Rough figures, taken from calculations and perturbed at random

When migration of interstitial Ti in HfO2 (P21/c) (monoclinic, charge +2) is calculated with approximate r2SCAN (remark: If the spin changes on the way, to 2 unpaired electrons, the barrier in r2SCAN could be as low as 2.66 eV; If the spin changes on the way, to 2 unpaired electrons, the barrier in HSE06 could be as low as 2.61 eV), the migration energy (along [1 0 1]) is 3 eV.

When O on C's site next to interstitial N in 4H-SiC (P63mc) is calculated with approximate HSE06 (remark: O_C–N_i(+1) can rearrange into a lower defect; O_C–N_i can rearrange into a lower defect; N_i can rearrange into a lower defect), the equilibrium binding energy at mid-gap is 2.33 eV.